1. corundum-type Cr2O3(0001) on top of tetragonal MgH2(100), coincidence cell 3: ML-r2SCAN+rVV10 with HSE06 band edges valence offset (film less substrate) 0.27 eV
2. Pnma YCuS2(100) on Fm-3m Mg2Sn(110): ML-r2SCAN+rVV10 with HSE06 band edges valence offset (film less substrate) -2.13 eV